The numbers that follow are not calculations or measurements: all are machine-learned estimates of what the specified method would give. Some random noise has been added.

What does ML-predicted HSE06 give for the E_b for neutral pair from neutral constituents (positive if bound) of substitutional chlorine next to substitutional cobalt in diamond cubic elemental silicon? 2.1 eV.
At the ML-predicted HSE06 level, the trap binding energy (last interstitial only, all species neutral, positive if trapped) for the complex formed when one boron atom in an interstitial position joins the vacancy-dopant cluster Sb3V in diamond-cubic Ge (Fd-3m) is 3.4 eV.
In ML-predicted HSE06, the total cluster binding energy associated with a dopant-vacancy complex of composition SnN2V in Si (remark: all defects neutral) is 6.2 eV.
Estimated binding energy Eb (neutral pair from neutral constituents, > 0 is attractive) for a pair made of substitutional tin and an interstitial vanadium atom in Ge (ML-predicted HSE06): 0.30 eV.
ML-predicted HSE06 puts the incremental binding energy (separate cluster and interstitial minus the combined complex, all neutral) for interstitial aluminum attached to the ZnV cluster in diamond cubic silicon (Fd-3m) at 5.0 eV.
According to ML-predicted HSE06, the binding energy Eb (neutral pair from neutral constituents, energy released on pairing) for Hf on Si's site next to interstitial Li in diamond cubic Si (Fd-3m) equals 0.7 eV.
Modelling the complex formed when the boron interstitial joins the dopant-decorated vacancy Al3V in diamond-cubic germanium (Fd$\bar{3}$m) with ML-predicted HSE06, one finds that the sequential binding energy (energy with which the preformed neutral cluster holds one further neutral interstitial) is 4.85 eV.
The ML-predicted HSE06 value of the binding energy of the complex (energy released on pairing) for neutral defects for Mn incorporated on the Ge sublattice paired with vanadium incorporated on the Ge sublattice in zinc-blende Si0.5Ge0.5 (an ordered alloy) is about 1.4 eV.
